formula & method & remark & conduction offset (film less substrate) [eV] \\
\hline
cubic NaCl(100)/tetragonal SnO$_2$(100) heterojunction & ML-r2SCAN+rVV10 with HSE06 band edges & - & 4.23 \\
cubic LiBr(110)/TiO$_2$(110) [P4$_2$/mnm] heterojunction & ML-r2SCAN+rVV10 with HSE06 band edges & - & 3.64 \\
P63mc ZnS(0001)A [4H polytype] on R-3m NaInS2(10-11) & ML-r2SCAN+rVV10 with HSE06 band edges & - & 0.87 \\
Fm-3m PrN(100) on F-43m ScNiSb(110), fit 2 & ML-r2SCAN+rVV10 with HSE06 band edges & 4f levels left out & -0.75 \\
orthorhombic Ag$_3$AsS$_4$(110)/trigonal SiO$_2$(01$\bar{1}$1) heterojunction & ML-r2SCAN+rVV10 with HSE06 band edges & - & -3.27 \\
P42/mnm TiO2(110) on Pm-3m BaZrO3(100) & ML-r2SCAN+rVV10 with HSE06 band edges & - & -1.37 \\
rhombohedral CuInO$_2$(01$\bar{1}$2)/orthorhombic La$_2$TiO$_5$(001) heterojunction & ML-r2SCAN+rVV10 with HSE06 band edges & - & -1.60 \\
SiO$_2$(100) [P4$_1$2$_1$2]/tetragonal Cu$_2$S(102) heterojunction & ML-r2SCAN+rVV10 with HSE06 band edges & - & 2.89 \\